Compound	Symmetry	System	Method	Remark	Result
monoclinic Zn2HgTe3	Cc, monoclinic	Hg_{Te} center	ML-DD-RSH-CAM	further charges may be stable	ε(0/+) − Ev 0.93 eV
Al0.5Y0.31Ta0.1Si0.09O1.65 glass	-	-	an ML model of a learned potential	-	density ρ 4.33 g/cc
β-Zr2N2S	-	N_{S} center	ML-HSE06	further charges may be stable	ε(-/0) − Ev 0.07 eV
a-SiO2/(V,Sm)Ox/a-HfO2 (V:Sm = 50:50 in the interlayer)	-	-	ML-r2SCAN	a learned potential made the glass; this method failed a lab check; the HfO2 is largely crystalline	Vt shift -0.287 V
triclinic BaSiGa2S6	P1, triclinic	-	ML-r2SCAN	-	estimated energy band gap 3.31 eV
CoIn gate electrode on amorphous ZrO2, interfacial oxygen 4.5 nm⁻²	-	-	ML-r2SCAN	a learned potential made the glass	unrelaxed work of separation 2.03 J/m²
AgCuZnGeO4	I-4	(211) surface	ML-r2SCAN+rVV10	-	surface energy per unit area 0.96 J/m²
Se0.58Ga0.35Te0.07 glass	-	-	ML-r2SCAN	a learned potential made the glass	static relative permittivity 12.0
monoclinic RbErW2O8	C2/c, monoclinic	-	ML-r2SCAN	-	incompressibility 104 GPa
amorphous As53Y31Ti16 oxynitride with 31% N	-	-	an ML model of a learned potential	-	density ρ 4.60 g/cc
Fm-3m Ir(100)/P4/nmm Ba2OTe(001)	-	-	ML-r2SCAN+rVV10	this method failed a lab check	interfacial work of separation 1.41 J/m²
monoclinic SrGeN2	P21/c, monoclinic	-	ML-HSE06	without LO-TO splitting	ω_max(Γ) 864 cm^-1
In(SH)Se	Cmc21	-	ML-r2SCAN+rVV10	-	estimated energy band gap 1.40 eV
AgAlO2	R-3m	Ag vacancy	ML-r2SCAN with HSE06 band edges	further charges may be stable	ε(-/0) − Ev 0.11 eV
Pd3Hf on amorphous Al2O3 with 2 O/nm² between them	-	-	ML-r2SCAN	a learned potential made the glass	unrelaxed work of separation 2.54 J/m²
(001) monoclinic La2Ge2N4Se surface	P21, monoclinic	-	ML-PBEsol	-	ionization potential 4.98 eV
Co(0001)/ThO2(110) (fluorite type) stack	-	-	ML-r2SCAN+rVV10 with HSE06 band edges	-	electron injection barrier 2.95 eV
Fe(110)/ZrO2(−111) (baddeleyite structure) stack	-	-	ML-r2SCAN+rVV10 with HSE06 band edges	-	electron injection barrier 1.45 eV
(010) triclinic Y11RuF36 surface	P1, triclinic	-	ML-r2SCAN	-	ionization potential 6.77 eV
SrY2WO7	P21/c	(100) surface	ML-r2SCAN	-	ionization potential 4.66 eV
monoclinic SrSiPd	P21/c, monoclinic	-	ML-r2SCAN	-	incompressibility 66 GPa
Cd2VS7	C2/m	-	ML-r2SCAN+rVV10	-	ΔEf -0.54 eV per atom
(11-20) trigonal BaY6Si3B6O24F2 surface	P3m1, trigonal	-	ML-r2SCAN	-	surface energy per unit area 1.37 J/m²
AlW gate electrode on amorphous HfSiO4, interfacial oxygen 4.5 nm⁻²	-	-	ML-r2SCAN	a learned potential made the glass	unrelaxed work of separation 1.71 J/m²